Estimates, from a fitted model

Columns: ML-estimated lattice parameter a [Å]; ML-estimated bulk modulus K [GPa]
tetragonal CoCdBrS4 (I41/acd) = 9.95 40
MoSe0.9Te1.1 (P63/mmc) = 3.397 44
cubic Al2CrGa (Fm-3m) = 4.840 100
cubic YFeAl (Fd-3m) = 7.19 90
tetragonal BaAg1.25As0.14P1.86 (I4/mmm) = 4.946 55
tetragonal Na3TlS3 (P42/mnm) = 8.24 23
NiSbO (P213) = 5.739 130
Zr2Cd12P7 (P-6) = 9.44 71
cubic Mn0.85Fe0.15 (Fm-3m) = 5.844 110
tetragonal PrCoSi (P4/nmm) = 4.043 68
rhombohedral Nb8.72Co4.28 (R-3m) = 5.796 200
cubic Co23P6 (Fm-3m) = 8.72 190
rhombohedral MnAsOSe2 (R-3) = 6.58 30
Pt0.95Rh0.05 (Fm-3m) = 4.772 280
tetragonal LiV4Al8 (I4/mmm) = 5.001 110
KY2AuO5 (P-4b2) = 6.90 120